{"formula": "Ir2Pd3Au3", "sg": "Pmm2", "xc": "ML-r²SCAN", "remark": "without LO-TO splitting", "ω_max(Γ) [cm-1]": 214}
{"formula": "Ge17Se2", "sg": "P2_1/m", "xc": "ML-r²SCAN+rVV10", "remark": "without LO-TO splitting", "ω_max(Γ) [cm-1]": 313}
{"formula": "Rb2Ba4Mn5TeO18", "sg": "P-3m1", "xc": "ML-r²SCAN+U", "remark": "without LO-TO splitting", "ω_max(Γ) [cm-1]": 840}
{"formula": "Cs3SrTe12", "sg": "R3", "xc": "ML-r²SCAN+rVV10", "remark": "without LO-TO splitting", "ω_max(Γ) [cm-1]": 167}
{"formula": "Co2P2O7", "sg": "P2_1/c", "xc": "ML-r²SCAN+U", "remark": "without LO-TO splitting", "ω_max(Γ) [cm-1]": 1217}
{"formula": "CeZr3O8", "sg": "P-1", "xc": "ML-r²SCAN", "remark": "without LO-TO splitting", "ω_max(Γ) [cm-1]": 719}
{"formula": "Sr2YGaO5", "sg": "Cmc21", "xc": "ML-r²SCAN", "remark": "without LO-TO splitting", "ω_max(Γ) [cm-1]": 666}
{"formula": "Na8Li(CN2)3(N3)3", "sg": "Pm-3m", "xc": "ML-r²SCAN", "remark": "without LO-TO splitting", "ω_max(Γ) [cm-1]": 2160}
{"formula": "CdZnMn2Te4", "sg": "I-42m", "xc": "ML-r²SCAN+rVV10", "remark": "without LO-TO splitting", "ω_max(Γ) [cm-1]": 199}
{"formula": "Al2In5Ga3Hg5S20", "sg": "I-4", "xc": "ML-r²SCAN+rVV10", "remark": "without LO-TO splitting", "ω_max(Γ) [cm-1]": 455}
{"formula": "Li2Ag2TiS4", "sg": "I-42m", "xc": "ML-r²SCAN+rVV10", "remark": "without LO-TO splitting", "ω_max(Γ) [cm-1]": 448}
{"formula": "TaFe2Pd8", "sg": "P6/mmm", "xc": "ML-r²SCAN", "remark": "without LO-TO splitting", "ω_max(Γ) [cm-1]": 251}
{"formula": "Na2CuGeTe4", "sg": "I-42m", "xc": "ML-HSE06", "remark": "without LO-TO splitting", "ω_max(Γ) [cm-1]": 234}
{"formula": "NaMg7BiSb4", "sg": "Cc", "xc": "ML-r²SCAN", "remark": "without LO-TO splitting", "ω_max(Γ) [cm-1]": 276}
{"formula": "SnBa2", "sg": "Fd-3m", "xc": "ML-r²SCAN", "remark": "without LO-TO splitting", "ω_max(Γ) [cm-1]": 105}
{"formula": "YbGa", "sg": "Pm-3m", "xc": "ML-r²SCAN", "remark": "without LO-TO splitting", "ω_max(Γ) [cm-1]": 136}
{"formula": "Mg2NiH5", "sg": "P4/nmm", "xc": "ML-r²SCAN", "remark": "without LO-TO splitting", "ω_max(Γ) [cm-1]": 1952}
{"formula": "Cu2SiS3", "sg": "Cc", "xc": "ML-r²SCAN", "remark": "without LO-TO splitting", "ω_max(Γ) [cm-1]": 543}
{"formula": "Cs2Al2O(PO4)2", "sg": "P-1", "xc": "ML-r²SCAN", "remark": "without LO-TO splitting", "ω_max(Γ) [cm-1]": 1206}
{"formula": "CaAsOF5", "sg": "P1", "xc": "ML-r²SCAN", "remark": "without LO-TO splitting", "ω_max(Γ) [cm-1]": 877}
{"formula": "TlScSe2", "sg": "R-3m", "xc": "ML-r²SCAN+rVV10", "remark": "without LO-TO splitting", "ω_max(Γ) [cm-1]": 261}
{"formula": "Y2GeO5", "sg": "Cmc2_1", "xc": "ML-HSE06", "remark": "without LO-TO splitting", "ω_max(Γ) [cm-1]": 830}
{"formula": "AgPH2S4", "sg": "P1", "xc": "ML-r²SCAN+rVV10", "remark": "without LO-TO splitting", "ω_max(Γ) [cm-1]": 1997}
{"formula": "Li2UO3", "sg": "Cmmm", "xc": "ML-r²SCAN+U", "remark": "without LO-TO splitting", "ω_max(Γ) [cm-1]": 606}
{"formula": "BaBiSe3", "sg": "P21/c", "xc": "ML-r²SCAN", "remark": "without LO-TO splitting", "ω_max(Γ) [cm-1]": 224}
{"formula": "Li3AuO2", "sg": "C2/c", "xc": "ML-r²SCAN", "remark": "without LO-TO splitting", "ω_max(Γ) [cm-1]": 666}
{"formula": "GdY2In3O9", "sg": "P6_3cm", "xc": "ML-r²SCAN", "remark": "without LO-TO splitting", "ω_max(Γ) [cm-1]": 644}
{"formula": "Sr2ThP2SO8", "sg": "P4/nmm", "xc": "ML-HSE06", "remark": "without LO-TO splitting", "ω_max(Γ) [cm-1]": 1126}
{"formula": "WZr3Se4S4", "sg": "P3m1", "xc": "ML-r²SCAN+rVV10", "remark": "without LO-TO splitting", "ω_max(Γ) [cm-1]": 354}
{"formula": "Ba3Te2S", "sg": "C2/c", "xc": "ML-r²SCAN+rVV10", "remark": "without LO-TO splitting", "ω_max(Γ) [cm-1]": 183}
{"formula": "RbCr(Te2O4)2·2H2O", "sg": "C2/m", "xc": "ML-r²SCAN+U", "remark": "without LO-TO splitting", "ω_max(Γ) [cm-1]": 3405}
{"formula": "MgGa4As4Te", "sg": "R3m", "xc": "ML-r²SCAN+rVV10", "remark": "without LO-TO splitting", "ω_max(Γ) [cm-1]": 328}